iron monosilicide (110) with a Sr2Ru3O10(110) overlayer
functional: ML-r²SCAN+rVV10 with HSE06 band edges
remark: this method failed a lab check
n-type barrier height: 1.0 eV

C8H8Cl2CoN4O2 (P-1, No. 2)
functional: ML-r²SCAN+rVV10
effective hole mass: 16 m_e

HfVCr (211) surface (Imma, No. 74)
functional: ML-r²SCAN
surface formation energy: 2.1 J/m2

Mg10Zr5Ge5As8P12 (I-4), Mg on Zr's site, in the growth that favours it most
functional: ML-r²SCAN with HSE06 band edges
remark: further charges may be stable
defect formation energy at mid-gap: 1.5 eV

Zn2TeSe (R3m, No. 160), Te-site Sb
functional: an ML model of the study of a defect (r²SCAN+rVV10, against HSE06's band edges, with one trapped carrier's self-interaction removed)
remark: further charges may be stable
ΔE_f of the defect at midgap under optimal growth conditions for its formation: 0.5 eV

Y2MnScS6 (P21/c, No. 14)
functional: ML-r²SCAN
effective hole mass: 2.0 m_e

a-Al0.31Sc0.27Ti0.23Ta0.19O1.805
functional: ML-r²SCAN with HSE06's shift
remark: a learned potential made the glass; this method failed a lab check
predicted optical band gap (Tauc): 4.4 eV

interface between iridium ditelluride and Ga2AsP(110)
functional: ML-r²SCAN with HSE06 band edges
remark: this method failed a lab check
n-type barrier height: 1.2 eV